cubic double perovskite Sr2AlNbO6 by ML-r2SCAN+rVV10 -> shear modulus of elasticity 122 GPa